Within ML-r²SCAN with HSE06 band edges, a missing Si atom in AgLi3SiO4 [I4_1/a] (remark: further charges may be stable) is found to have an ε(0/-) − E_v of 1.6 eV. the Na (110)–ZnO (10−10) (wurtzite type) interface was studied in ML-r²SCAN+rVV10 with HSE06 band edges, where its φ_Bn equals -0.4 eV. Within ML-DFT-r2SCAN, a-Si0.72Ba0.26B0.02O1.413N0.211 (remark: a learned potential made the glass) is found to have a static relative permittivity of 8. Within ML-r²SCAN+U and HSE06, La6Cr3Fe7Bi4O28 [P-1] is found to have an ε(0) of 32.